Surrogate-model predictions

Formula; Symmetry; Case; Theory; Remark; Result
4H-SiC; -; Sn_Si-H_i pair; surrogate HSE06; shallow levels aren't counted; transition level above valence band (+1/-1) 1.81 eV
alpha-Al2O3; R-3c; V_Al-O_i complex; surrogate HSE06; -; binding energy evaluated at the conduction band's bottom -1.02 eV
polar orthorhombic HfO2; -; Lu on the Hf site next to a V_Hf vacancy; estimated HSE06; shallow levels aren't counted; CBM-referenced depth of ε(0/-1) 5 eV